Every entry in this file is a machine-learned estimate of what the listed functional would return, not a calculated or measured result. Some random noise has been added.

The surrogate DFT-HSE06 binding energy (> 0 is attractive) for neutral pair from neutral constituents for the tungsten interstitial paired with the hydrogen interstitial in ZrSiO4 (I41/amd, tetragonal) is 0.81 eV.
As for the vacancy–Zn complex (V_Y–Zn_i) in C-type Y2O3, the binding energy for neutral defects (positive if bound) with surrogate DFT-HSE06 comes out at 9.15 eV.
The surrogate DFT-HSE06 data give the association energy (neutral pair from neutral constituents, energy cost of separating the pair) for a complex of Ti in an interstitial position and Fe in an interstitial position in cassiterite (SnO2) as about -0.25 eV.
What does surrogate DFT-HSE06 give for the binding energy (positive if they attract) (between neutral defects) of Co on Zr's site next to interstitial Au in ZrSiO4 (I41/amd)? about 3.22 eV.
This section concerns Zr at an interstitial site neighboring a Cu-on-Hf substitution in ferroelectric orthorhombic hafnium oxide, whose binding energy of the complex for neutral defects (energy cost of separating the pair) in surrogate DFT-HSE06 is 10.0 eV.
For Ta on Ti's site next to W on Sr's site in tetragonal SrTiO3 (I4/mcm), we find the surrogate DFT-HSE06 binding energy for neutral pair from neutral constituents (> 0 is attractive) to be 0.5 eV.
Method: surrogate DFT-HSE06; property: complex binding energy (positive means attraction) for neutral pair from neutral constituents; structure: the Bᵢ-Ca(La) complex in hexagonal lanthanum sesquioxide (P-3m1, no. 164); value: 4.9 eV.
This section concerns W on Ti's site next to interstitial Mn in rutile TiO2 (P42/mnm), whose Eb for neutral pair from neutral constituents (positive means attraction) in surrogate DFT-HSE06 is 1.78 eV.
With the surrogate DFT-HSE06 functional, the complex binding energy (isolated defects minus complex) for neutral pair from neutral constituents for the (Pd_B + Nb_i) complex in zinc blende BN works out to about 2.72 eV.
Surrogate DFT-HSE06 predicts the E_bind (energy cost of separating the pair) for neutral defects for the Fe-Ca pair (Fe(i)–Ca(In)) in cubic In2O3 to be about 2.76 eV.
